Values estimated by a neural network (not first-principles results):

Task: estimate the ML-r²SCAN+rVV10 with HSE06 band edges result for Si(100) [Fd-3m] with a TiS3(001) [P2_1/m] overlayer.
Answer: VBO (TiS3 − Si) 0.03 eV

Task: estimate the ML-r²SCAN+rVV10 with HSE06 band edges result for Na3P(0001) [P6_3/mmc] with a Bi4Si3O12(110) [I-43d] overlayer.
Answer: VBO (Bi4Si3O12 − Na3P) -2.53 eV

Task: estimate the ML-r²SCAN+rVV10 with HSE06 band edges result for HgCdTe2(001) [P-4m2] [zincblende (100)] with a Zn2SiO4(11-20) [R-3] overlayer.
Answer: VBO (Zn2SiO4 − HgCdTe2) -2.87 eV

Task: estimate the ML-r²SCAN+rVV10 with HSE06 band edges result for Fm-3m SrF2(111) on R-3c Ga2O3(01-12).
Answer: VBO (SrF2 − Ga2O3) -2.38 eV

Q: What does ML-r²SCAN+rVV10 with HSE06 band edges give for Si(110) [Fd-3m] with a Bi2In4S9(001) [P2_1/m] overlayer?
A: The VBO (Bi2In4S9 − Si) is -1.29 eV.

Task: estimate the ML-r²SCAN+rVV10 with HSE06 band edges result for Y2Ge2O7(001) [P4_32_12] with a Ca3V2O8(100) [C2/m] overlayer.
Answer: VBO (Ca3V2O8 − Y2Ge2O7) 0.54 eV

Task: estimate the ML-r²SCAN+rVV10 with HSE06 band edges result for ZnS(111)A [F-43m] with a MgF2(101) [P4_2/mnm] overlayer.
Answer: VBO (MgF2 − ZnS) -4.66 eV

Q: What does ML-r²SCAN+rVV10 with HSE06 band edges give for Pm-3m LaAlO3(110) on Fd-3m C(110), fit 3?
A: The VBO (LaAlO3 − C) is -2.09 eV.

Task: estimate the ML-r²SCAN+rVV10 with HSE06 band edges result for Cu2ZnSnS4(001) [I-4] with a 4H SiC(11-20) overlayer, coincidence cell 2.
Answer: VBO (SiC − Cu2ZnSnS4) -0.36 eV

Task: estimate the ML-r²SCAN+rVV10 with HSE06 band edges result for InP(111)A [F-43m] with a NaHoS2(0001) [R-3m] overlayer, coincidence cell 3 (remark: 4f levels left out).
Answer: VBO (NaHoS2 − InP) -1.38 eV

Task: estimate the ML-r²SCAN+rVV10 with HSE06 band edges result for Cu2GeSe3(010) [Cc] with a SrNb2O6(010) [P2_1/c] overlayer.
Answer: VBO (SrNb2O6 − Cu2GeSe3) -3.20 eV

Task: estimate the ML-r²SCAN+rVV10 with HSE06 band edges result for Rb2SnCl6(111) [Fm-3m] with a SmSI(0001) [R-3m] overlayer (remark: 4f levels left out).
Answer: VBO (SmSI − Rb2SnCl6) 1.30 eV

Task: estimate the ML-r²SCAN+rVV10 with HSE06 band edges result for AgLaOS(001) [P4/nmm] with a CaHCl(001) [P4/nmm] overlayer, coincidence cell 2.
Answer: VBO (CaHCl − AgLaOS) -3.08 eV

Task: estimate the ML-r²SCAN+rVV10 with HSE06 band edges result for Ba2ZnN2(001) [I4/mmm] with a BaNiO3(11-20) [P6_3/mmc] overlayer, coincidence cell 3.
Answer: VBO (BaNiO3 − Ba2ZnN2) -2.56 eV

Task: estimate the ML-r²SCAN+rVV10 with HSE06 band edges result for CuGaS2(110) [I-42d] with a V2O5(001) [P2_1/m] overlayer.
Answer: VBO (V2O5 − CuGaS2) -1.97 eV

Task: estimate the ML-r²SCAN+rVV10 with HSE06 band edges result for CdS(10-10) [P6_3mc] with an AlP(110) [F-43m] overlayer.
Answer: VBO (AlP − CdS) 0.47 eV